All results below come from a machine-learned surrogate that estimates what the named method would give; none is a calculation or measurement. Some random noise has been added.

For the Zn_Si substitutional defect sitting between the HfSn film and the Si(100) surface (remark: an idealized interface), the bulk-to-interface segregation energy expected from surrogate r²SCAN is about -1.6 eV.
With the surrogate HSE06 functional, the total vacancy-dopant binding energy for a dopant-vacancy complex of composition In3BeV in silicon (remark: all defects neutral) works out to about 6.82 eV.
The surrogate HSE06 binding energy of the complex (positive if bound) for neutral defects for the Ru-Ag pair (Ru_i–Ag_Si) in zinc-blende Si0.5Ge0.5 (F-43m, No. 216, an ordered alloy) is about 1.39 eV.
Going by surrogate HSE06, the binding energy of the added interstitial for the vacancy-dopant cluster Ga2V in diamond cubic elemental silicon with an extra Mn atom between lattice sites attached (remark: all defects neutral) should be about 2.04 eV.
Applied to one N atom in place of a host Si atom at the junction of amorphous TiₓSi₁₋ₓO₂ (x = 0.8) and SiGe(100) (remark: an idealized interface; a learned potential made the glass), surrogate r²SCAN gives the interfacial segregation energy (energy at the preferred interface site, taking the semiconductor interior as zero) as -1.6 eV.
The surrogate HSE06 data give the binding energy (positive if they attract) (between neutral defects) for a Sb-for-N substitution next to the B interstitial in wurtzite aluminum nitride as 0.85 eV.
Note that the surrogate r²SCAN interfacial dopant segregation energy for In occupying one Ge site at an interface site in the Hf/Ge(110) stack (remark: an idealized interface) is about -1.1 eV.
Modelling a film of Al(111) on MgB-terminated MgB₂(10-14) (aluminium diboride structure) with Cr impurities at 7.8e14 cm⁻² at the interface (remark: this method has passed no lab check, and failed one on pairs that react) with surrogate r²SCAN+rVV10, one finds that the relaxed work of adhesion is 3.4 J/m^2.
Here the relaxed interfacial work of separation for Ir(001) in contact with Ga₂O₃(11-20) (corundum structure) across an interface containing O at an areal density of 10.4 nm^-2 (remark: this method failed a lab check: a work of adhesion's change between two substrates) is given by surrogate r²SCAN+rVV10 as 1.0 J/m^2.
In the case of the As–Cl complex (As<sub>N</sub>–Cl<sub>N</sub>) in h-BN, the binding energy E<sub>b</sub> for neutral defects (energy released on pairing) from surrogate HSE06 is about 1.0 eV.
Q: What is the surrogate r²SCAN interfacial segregation energy (energy at the preferred interface site, taking the semiconductor interior as zero) for an interstitial O atom at an interface site in the BaSi/Si(100) stack (remark: an idealized interface)? A: -1.4 eV.
We report the surrogate r²SCAN interfacial segregation energy for the K/SiGe(110) interface with P substituting for Si (remark: an idealized interface) as -2.0 eV.
For a system consisting of the dopant-decorated vacancy As2Te2V in diamond cubic Si (Fd-3m), the surrogate HSE06 total complex binding energy (summed formation energies of the neutral constituents minus that of the neutral cluster) is 9.4 eV.
When a vacancy with two S and one P on neighbouring lattice sites in germanium (remark: all defects neutral) is treated with surrogate HSE06, the overall binding energy is 5.9 eV.
If you need the pair binding energy (energy of the isolated neutral defects minus that of the neutral pair) for the N adatom and an added Zr atom on top of the layer side by side in monolayer MoSe₂, surrogate HSE06 gives 2.1 eV.
